Machine-learning estimates, not calculations

Ga_O–V_O pair in the -1 charge state in La2O3 in P-3m1 (hexagonal) was studied in ML-estimated r2SCAN, where its hopping barrier for long-range diffusion equals 2.54 eV.
Within ML-r2SCAN, I_int [+1] in orthorhombic YF3 is found to have a migration barrier of 0.91 eV.
Interstitial Ge atoms in the 0 charge state in zinc-blende BAs was studied in estimated r2SCAN, where its migration barrier equals 1.52 eV.
Vacancy-mediated C_O (V_O partner) carrying total charge -2 in BeO (wurtzite) was studied in ML-predicted r2SCAN, where its migration barrier equals 5.17 eV.
He_int in the +2 charge state in SiC (4H) was studied in surrogate r2SCAN, where its migration barrier equals 2.09 eV.
Diffusing Lu interstitials carrying total charge +3 in MgO in Fm-3m (rock-salt) was studied in ML-predicted HSE06, where its migration barrier equals 2.35 eV.
La atom at an interstitial site, q = +3 in ZnSe (zinc-blende) was studied in ML-predicted r2SCAN, where its migration enthalpy equals 1.32 eV.
Substitutional Nb on the Y sublattice diffusing with a Y vacancy carrying total charge -3 in Y2O3 (bixbyite) was studied in ML-estimated r2SCAN, where its migration energy equals 2.95 eV.
Within ML-predicted HSE06, the S interstitial, q = +2 in GaAs (zinc-blende) is found to have a hopping barrier for long-range diffusion of 1.24 eV.
Te migration by the interstitial mechanism in GaP in F-43m (zinc-blende, charge +2) was studied in ML-predicted HSE06, where its migration barrier equals 1.46 eV.
Within surrogate r2SCAN, diffusing Bi interstitials with charge +5 in SiO2 in P3221 (α-quartz) is found to have a migration barrier of 1.44 eV.
Within ML-predicted r2SCAN, Re atom at an interstitial site in the 0 charge state in C (diamond-cubic) is found to have a hopping barrier for long-range diffusion of 3.36 eV.
W in interstitial configuration in charge state +2 in Si in Fd-3m (diamond-cubic) was studied in estimated r2SCAN, where its diffusion barrier equals 1.81 eV.
Within ML-estimated HSE06, interstitial Zn atoms in charge state 0 in GaN (wurtzite) is found to have an energy barrier for diffusion (excluding formation) of 0.73 eV.
Within ML-estimated HSE06, the +2 state of the S_O–V_O complex in ZrSiO4 in I41/amd (zircon-type) is found to have a migration enthalpy of 2.37 eV.
Within estimated r2SCAN, vacancy-mediated Lu_N (V_N partner) in WC-type TaN is found to have a diffusion barrier of 4.82 eV.